| Crystal | Symmetry | System | Method | Surface energy per unit area [J m-2] |
|---|---|---|---|---|
| hafnium tantalum nitride HfTa5N6 | P-62m, No. 189 | (21-30)-oriented surface | ML-r²SCAN | 2.84 |